Crystal, Symmetry, Case, Functional, Remark, Result
In0.625Ga0.375Sb/InP on InAs0.5625Sb0.4375(110), -, -, ML-HSE06 + SOC, this method failed a lab check, CBO (InP − In₀.₆₂₅Ga₀.₃₇₅Sb) -0.6 eV
SrSc₂S₄, Pnma, Sm_{Sr} defect, ML-HSE, further charges may be stable; 4f levels left out, ε(1+/0) − Ev 2.3 eV
LaFe₄Si₂, P4/nmm, (102) surface plane, ML-r²SCAN, -, work function φ 3.7 eV
1L-ZrSe₂ in contact with Co(101̄0), -, -, ML-r²SCAN+rVV10, -, unrelaxed W_sep 1.3 J/m²
K₄MgGe₃N₆, R3̄m, "V_{N}⁰ defect, N-rich", ML-r²SCAN, -, formation energy E_f 2.0 eV
"In₀.₁₈₇₅Ga₀.₈₁₂₅As₀.₁₈₇₅P₀.₈₁₂₅/MgSTe (Te content 12.5%) interface, (001) orientation, at the in-plane lattice constant of GaAs", -, -, ML-HSE06 + SOC, this method failed a lab check, VBO (In₀.₁₈₇₅Ga₀.₈₁₂₅As₀.₁₈₇₅P₀.₈₁₂₅ − MgS₀.₈₇₅Te₀.₁₂₅) 1.2 eV
K₂AuGaH₆, Cm, -, ML-r²SCAN, -, mh* 1.7 m_e
Ba2CaTeO6, Fm-3m, La on Ca's site, ML-r²SCAN with HSE06 band edges, further charges may be stable, ε(1+/0) − Ev 4.6 eV
Sc₂V₅Fe₄Co₂Sb₇, I4̄m2, (112) surface plane, ML-GGA-PBEsol, -, work function φ 4.1 eV
RbPrSe₂(0001) (R3̄m) on KInTe₂(211) (I4/mcm), -, -, ML-r²SCAN+rVV10 with HSE06 band edges, 4f levels left out, VBO (RbPrSe₂ − KInTe₂) 0.6 eV
CuSe2 on 6H-SiC(000-1), -, -, ML-r²SCAN, -, specific interfacial energy 1.1 J/m²
Sr₂La₆Mg₄Al₁₉Au₂, P6̄, -, ML-r²SCAN, -, plasma energy 2.3 eV
"Zn₀.₂₅Cd₀.₃₇₅Mg₀.₃₇₅S/In₀.₁₈₇₅Al₀.₆₂₅Ga₀.₁₈₇₅As₀.₃₇₅Sb₀.₆₂₅ interface, (001) orientation, at the in-plane lattice constant of AlAs", -, -, ML-HSE06 + SOC, this method failed a lab check, VBO (Zn₀.₂₅Cd₀.₃₇₅Mg₀.₃₇₅S − In₀.₁₈₇₅Al₀.₆₂₅Ga₀.₁₈₇₅As₀.₃₇₅Sb₀.₆₂₅) -2.4 eV
RuAsLa, Pmn2₁, (110) surface plane, ML-r²SCAN, -, γ_surf 1.0 J/m²
LiCuZn₂, Fm3̄m, -, "ML-r²SCAN, from the Fermi surface", -, ⟨ħω_p⟩ 9.1 eV
Sc2GeO5, P-1, (010) surface, ML-r²SCAN, -, valence band maximum below the vacuum level 6.8 eV